Estimated by a model fitted to DFT

We ran ML-estimated hybrid DFT (HSE06) on a pair made of titanium at the hafnium position and potassium at an interstitial site in m-HfO2 (remark: shallow levels aren't counted) and found that its (0/-) thermodynamic transition level above the valence band edge is 4.93 eV.
When N migration by the interstitial mechanism in SnO2 in P42/mnm (rutile, charge -3) is calculated with ML-estimated DFT (r2SCAN), the migration barrier is 1.31 eV.
When a pair made of phosphorus at the oxygen position and yttrium at the indium position in cubic In2O3 is calculated with surrogate hybrid DFT (HSE06) (remark: shallow levels aren't counted), the (3+/+) thermodynamic transition level above the valence band edge is 1.78 eV.
We ran ML-estimated hybrid DFT (HSE06) on a pair made of a nitrogen-on-aluminum antisite defect and sulfur at the nitrogen position in AlN and found that its binding energy of the complex (positive = bound) for Fermi level at the conduction band minimum is 3.98 eV.